Properties predicted by machine learning for possibly hypothetical materials (not first-principles results)

compound & space group & theory & remark & result \\
\hline
BaMoIn$_{2}$Al & I4mm & ML-r2SCAN & - & ω$_{p}$ 3.33 eV \\
non-crystalline Ge-S-Sb-Se (30 at.% S, 10 at.% Sb and 5 at.% Se, balance Ge) & - & ML-r2SCAN+D3 & a learned potential made the glass & formation energy -0.06 eV/atom \\